{"compound": "silver indium aluminum oxide (Ag2InAlO4)", "space_group": "P2/m", "system": "neutral O monovacancy, μ_O at the O-rich limit", "method": "ML-r²SCAN", "energy of formation [eV]": 3.67}
{"compound": "barium strontium carbide (BaSrC3)", "space_group": "P21/m", "system": "neutral Sr monovacancy, μ_Sr at the Sr-rich limit", "method": "ML-r²SCAN", "energy of formation [eV]": 2.52}
{"compound": "La5Pb2Sn2 intermetallic", "space_group": "Cmce", "system": "neutral La monovacancy, μ_La at the La-rich limit", "method": "ML-r²SCAN", "energy of formation [eV]": 2.32}
{"compound": "Ca6Cu2GeTe3", "space_group": "C2/m", "system": "neutral Cu monovacancy, μ_Cu at the Cu-rich limit", "method": "ML-r2SCAN+rVV10", "energy of formation [eV]": 0.00}
{"compound": "TlCu3S2", "space_group": "C2/m", "system": "neutral Cu vacancy, Cu-rich", "method": "ML-r²SCAN", "energy of formation [eV]": -0.14}
{"compound": "Al3Fe2Co12Au8 intermetallic", "space_group": "R-3c", "system": "neutral Al monovacancy, μ_Al at the Al-rich limit", "method": "ML-r²SCAN", "energy of formation [eV]": 2.33}
{"compound": "manganese cadmium gold fluoride (Mn3Cd2Au10F40)", "space_group": "Cmcm", "system": "neutral F monovacancy, μ_F at the F-rich limit", "method": "ML-r²SCAN", "energy of formation [eV]": 2.39}
{"compound": "C2H7O2N3", "space_group": "P-1", "system": "neutral N vacancy, N-rich", "method": "ML-r²SCAN", "energy of formation [eV]": 2.01}
{"compound": "RbK2ScV2O8", "space_group": "P-3m1", "system": "neutral K monovacancy, μ_K at the K-rich limit", "method": "ML-r²SCAN", "energy of formation [eV]": 5.27}
{"compound": "Y2O2Te", "space_group": "I4/mmm", "system": "neutral O monovacancy, μ_O at the O-rich limit", "method": "ML-r²SCAN", "energy of formation [eV]": 6.54}
{"compound": "ZnP", "space_group": "Pbca", "system": "neutral P vacancy, P-rich", "method": "ML-r²SCAN", "energy of formation [eV]": 2.31}
{"compound": "Li5V12O30", "space_group": "C2/m", "system": "neutral O vacancy, O-rich", "method": "ML-r²SCAN", "energy of formation [eV]": 2.44}
{"compound": "Ba2SrCa3Zr6O18", "space_group": "P21", "system": "neutral O monovacancy, μ_O at the O-rich limit", "method": "ML-r²SCAN", "energy of formation [eV]": 6.82}
{"compound": "MgPdBi2 intermetallic", "space_group": "Cmcm", "system": "neutral Bi monovacancy, μ_Bi at the Bi-rich limit", "method": "ML-r²SCAN", "energy of formation [eV]": 0.61}
{"compound": "Al2CS", "space_group": "P63/mmc", "system": "neutral S monovacancy, μ_S at the S-rich limit", "method": "ML-r²SCAN", "energy of formation [eV]": 4.47}
{"compound": "Na2BaGaAlO2N2", "space_group": "P2/m", "system": "neutral O vacancy, O-rich", "method": "ML-r²SCAN", "energy of formation [eV]": 5.91}
{"compound": "TeCo2Se4", "space_group": "C2/m", "system": "neutral Se monovacancy, μ_Se at the Se-rich limit", "method": "ML-r²SCAN", "energy of formation [eV]": 1.15}
{"compound": "lithium zirconium nitride (Li2ZrN2)", "space_group": "P-3m1", "system": "neutral N monovacancy, μ_N at the N-rich limit", "method": "ML-r²SCAN", "energy of formation [eV]": 4.38}
{"compound": "Co2Y2GeO8", "space_group": "C2/m", "system": "neutral O vacancy, O-rich", "method": "ML-r²SCAN", "energy of formation [eV]": 3.35}
{"compound": "sodium yttrium copper sulfide (NaY2CuS4)", "space_group": "Cmcm", "system": "neutral S monovacancy, μ_S at the S-rich limit", "method": "ML-r²SCAN", "energy of formation [eV]": 3.98}
{"compound": "ZrV2Al4 intermetallic", "space_group": "I4/mmm", "system": "neutral Zr monovacancy, μ_Zr at the Zr-rich limit", "method": "ML-r²SCAN", "energy of formation [eV]": 3.70}
{"compound": "LiAgV2Te3", "space_group": "P63mc", "system": "neutral Te vacancy, Te-rich", "method": "ML-r2SCAN+rVV10", "energy of formation [eV]": 2.71}
{"compound": "Ba2AgGa3Pd4", "space_group": "P-4m2", "system": "neutral Pd vacancy, Pd-rich", "method": "ML-r²SCAN", "energy of formation [eV]": 1.19}
{"compound": "Mo3Pt4 intermetallic", "space_group": "R-3", "system": "neutral Pt monovacancy, μ_Pt at the Pt-rich limit", "method": "ML-r²SCAN", "energy of formation [eV]": 1.94}